Machine-learning estimates, not calculations

film of Co₂FeGa(100) (Fm3̄m) on PrBr₃(101̄1) (P6₃/m) | estimated r2SCAN+rVV10 (remark: this method failed a lab check: work of separation) | work of separation 0.79 J/m²
P-6m2 TaN(10-10) on Fm-3m HfC(100) | estimated r2SCAN+rVV10 | work of separation 1.27 J/m²
film of TaNi₃(010) (Pmmn) on TiSi(210) (Pnma) | estimated r2SCAN+rVV10 | work of separation 4.29 J/m²
film of YSi₂(101̄0) (P6/mmm) on MnPt(101) (P4/mmm) | estimated r2SCAN+rVV10 | work of separation 2.86 J/m²
film of YNi₂(111) (Fd3̄m) on HfRu(100) (Pm3̄m) | estimated r2SCAN+rVV10 | work of separation 3.84 J/m²
film of Pt₂Si(101) (I4/mmm) on Ga₂O₃(100) (C2/m) | estimated r2SCAN+rVV10 (remark: this method failed a lab check: work of separation) | work of separation 0.61 J/m²
film of TiAl₃(101) (I4/mmm) on BN(110) (F4̄3m) | estimated r2SCAN+rVV10 (remark: this method failed a lab check: work of separation) | work of separation 2.43 J/m²
film of PtTe(0001) (R3̄m) on Cs₂Se₃(110) (Cmc2₁) | estimated r2SCAN+rVV10 (remark: this method failed a lab check: work of separation) | work of separation 0.38 J/m²
Rh(111) on ReO3(110) (rhenium trioxide structure) | estimated r2SCAN+rVV10 (remark: this method has passed no lab check, and failed one on pairs that react) | work of separation 0.88 J/m²
I41/amd HfSiO4(101) on R-3m CuRhO2(10-14) | estimated r2SCAN+rVV10 | work of separation 0.87 J/m²
film of Nb₃Au(110) (Pm3̄n) on Th(100) (Fm3̄m) | estimated r2SCAN+rVV10 | work of separation 3.31 J/m²
Fddd TiGe2(010) on P63/mmc Mg(0001) | estimated r2SCAN+rVV10 | work of separation 1.43 J/m²